Surrogate-model predictions

Task: estimate the ML-HSE06 result for As on O's site next to Be on Si's site in orthorhombic Si2N2O (remark: shallow levels aren't counted).
Answer: E(+1/0) − E_VBM 2.11 eV

Q: What does ML-estimated HSE06 give for O(Si) diffusing via V(Si), q = -1 in SiC (space group F-43m) (3C)?
A: The rate-limiting migration barrier is 6.44 eV.